Estimates for ideal, clean interfaces

{"formula": "PtSn(10-11) on a V2B3(010) substrate", "xc": "ML-r2SCAN+rVV10", "work of separation [J m-2]": 3.88}
{"formula": "molybdenum(110) on a Pd3S(001) substrate", "xc": "ML-r2SCAN+rVV10", "work of separation [J m-2]": 3.56}
{"formula": "Ag2BaGeS4(100) on an indium monoselenide (0001) (P6_3/mmc) substrate", "xc": "ML-r2SCAN+rVV10", "work of separation [J m-2]": 0.25}
{"formula": "I41md NbP(103) on P63/mmc Mo2GaC(0001)", "xc": "ML-r2SCAN+rVV10", "work of separation [J m-2]": 4.42}
{"formula": "hafnium nitride (100) on a TiRe(100) substrate", "xc": "ML-r2SCAN+rVV10", "work of separation [J m-2]": 6.74}
{"formula": "Pd3S(001) on a PtIn2(110) substrate", "xc": "ML-r2SCAN+rVV10", "work of separation [J m-2]": 2.49}
{"formula": "Na3OCl(100) on a lanthanum phosphide (100) substrate", "xc": "ML-r2SCAN+rVV10", "work of separation [J m-2]": 1.73}
{"formula": "I4/mmm TaNi2(112) on C2/m TaTe2(20-1)", "xc": "ML-r2SCAN+rVV10", "work of separation [J m-2]": 1.68}
{"formula": "silver(001) bonded to BaO-terminated barium zirconate (001) (cubic perovskite type)", "xc": "ML-r2SCAN+rVV10", "remark": "this method failed a lab check: a work of adhesion's change between two substrates", "work of separation [J m-2]": 0.61}
{"formula": "Cu3Au(110) on a LiGa(110) substrate", "xc": "ML-r2SCAN+rVV10", "work of separation [J m-2]": 2.21}
{"formula": "trititanium aluminide (0001) on a MgCu2(111) substrate", "xc": "ML-r2SCAN+rVV10", "work of separation [J m-2]": 3.95}
{"formula": "HoHg(111) on a tantalum monoboride (010) substrate", "xc": "ML-r2SCAN+rVV10", "work of separation [J m-2]": 3.51}
{"formula": "cadmium germanium arsenide (101) on a monoclinic gallium oxide (100) substrate", "xc": "ML-r2SCAN+rVV10", "work of separation [J m-2]": 0.35}
{"formula": "Fd-3m TiW(100) [bcc (100)] on Fm-3m ScS(100)", "xc": "ML-r2SCAN+rVV10", "work of separation [J m-2]": 1.99}
{"formula": "iron palladium (001) on an orthorhombic perovskite barium titanate (100) substrate", "xc": "ML-r2SCAN+rVV10", "remark": "this method failed a lab check: work of separation", "work of separation [J m-2]": 2.68}
{"formula": "Pnnm OsP2(101) on P63/mmc LaSeF(10-10)", "xc": "ML-r2SCAN+rVV10", "work of separation [J m-2]": 0.64}